Machine-learning estimates, not calculations

## ZnSe, interstitial C, q = +2, zinc-blende
surrogate r2SCAN results
hopping barrier for long-range diffusion: 0.88 eV

## polar orthorhombic HfO2, As on O moving with a neighbouring V_O carrying total charge +1
ML-r2SCAN results
kinetic barrier to long-range diffusion: 1.95 eV

## rock-salt MgO, Ge_Mg + V_Mg complex in the -2 charge state
ML-predicted r2SCAN results
migration energy: 2.25 eV

## wurtzite BeO, O-site C with an adjacent O vacancy in charge state 0
ML-predicted r2SCAN results
energy barrier for diffusion (excluding formation): 3.08 eV

## MoS2 [P63/mmc], Te(i) with charge 0, bulk 2H
ML-estimated r2SCAN results
migration barrier: 1.06 eV

## litharge-type SnO, Be atom at an interstitial site in the +2 charge state
surrogate HSE06 results
kinetic barrier to long-range diffusion: 0.76 eV

## diamond, interstitial Mg atoms [0]
ML-r2SCAN results
kinetic barrier to long-range diffusion: 2.01 eV

## Si3N4, C in interstitial configuration [+2], β-phase
surrogate HSE06 results
migration barrier: 0.85 eV